Learned estimates of DFT results for possibly hypothetical materials (not first-principles results)

| Crystal | Space group | Functional | Cohesive energy (E_coh) [eV per atom] |
|---|---|---|---|
| tetragonal Cu2 Pd1 Se4 Sn1 | I-4, No. 82 | ML-r2SCAN | 3.43 |